Rough figures, taken from calculations and perturbed at random

Formula; Space group; System; Functional; Remark; Result
α-Al₂O₃; -; gallium–zinc defect pair (Ga(Al)–Zn(Al)); approximate DFT-HSE06; -; E_bind ((Ga(Al)–Zn(Al))× from Ga(Al)× + Zn(Al)×, positive = bound) -0.13 eV
HfO2; Pca21; F on O's site next to Y on Hf's site; approximate DFT-HSE06; the host may rearrange around Y_Hf(+1); E_bind (Fermi level at the host's own trapped hole's level, positive = bound) 0.23 eV
GaN; -; boron–carbon defect pair (B(Ga)–C(N)); approximate DFT-HSE06; -; E_bind ((B(Ga)–C(N))′ from B(Ga)× + C(N)′, positive = bound) 0.05 eV
4H-SiC; P63mc; P on Si's site next to vanadium (V, which isn't a vacancy) on Si's site; approximate DFT-HSE06; -; donor level (1+/0) below Ec 0.85 eV